Estimated by a model fitted to DFT

## bixbyite In₂O₃ [Ia3̄], complex formed by O-site S and In-site Sr
ML-estimated hybrid DFT (HSE06) results
remark: shallow levels aren't counted
(3+/+) level relative to the valence band maximum: 1.33 eV